Machine-learning estimates, not calculations

At the surrogate r2SCAN+rVV10 level, Fm-3m CaF2(110) on Fm-3m Mg2Si(111) shows an ideal work of separation of 0.9 J m-2.

At the surrogate r2SCAN+rVV10 level, a cubic AlAs(110)/rhombohedral KHoS2(10-14) stack shows an ideal work of separation of 0.7 J m-2.